Estimates, from a fitted model

Columns: ML-estimated mean atomic volume [Å³]; ML-estimated formation enthalpy [eV/atom]; ML-estimated bulk modulus K [GPa]
TiSb2OCl14: 28.7 -1.09 9.4
Pm-3m TiP3: 15.26 -0.64 108
GaFSe: 19.74 -1.69 40.8
Ce4P9Rh8: 16.36 -1.15 149
TaH4C2N4O2: 11.60 -0.63 20.5
P4/mnc Ce2Ru2.88Fe0.12Ge5: 18.01 -0.67 126
LaMn10Te8S24Cl7: 23.8 -0.67 29.1
Cs3CrKP3Se11: 31.6 -0.79 15.3
C5H5O3N5Se: 10.97 -0.23 13.4
K3Zn2PO6: 14.99 -2.24 56
P4/mbm InSi2Tb2: 21.5 -0.75 80
SbP2RuF12: 15.71 -2.39 12.3
KH5SO4: 11.30 -1.22 19.5
P4/nmm Sr2VFePO3: 14.67 -2.33 100
FNiSbSe2: 19.52 -0.81 44.5
P-3m1 Dy2S2CN2: 18.65 -1.60 84
MgB2Te4: 25.3 -0.22 35.1
Ia-3d Al2Cd3Ge3O12: 10.93 -2.20 162
R32 Na7SrIn2B15O30: 11.61 -2.56 50.1
Al2Ba3O5F2: 15.97 -3.57 88
Rb5SnMoP5: 31.9 -0.52 21.1
GdNi3Si: 14.40 -0.63 129
Zn5As3H: 18.73 -0.17 53
NiCo2Se4: 16.38 -0.37 92